formula; space group; theory; shear modulus [GPa]
pyrite-type OsTe₂; -; ML-revTPSS; 99
Ti₃In₄Pd₆Au; #221; ML-DFT (r2SCAN); 31.9